Q: What does ML-r2SCAN+rVV10 give for CdZn2Se3 in Imm2?
A: The Tr(κ_L)/3 of the isotopically pure material at room temperature (BTE, r2SCAN functional) is 7.5 W/mK.